A fitted model's guesses for possibly hypothetical materials (not calculations):

We ran ML-r²SCAN on crystalline La on amorphous HfSiO4 with 2 O/nm² between them (remark: a learned potential made the glass; this method failed a lab check) and found that its effective work function (EWF) is 3.6 eV.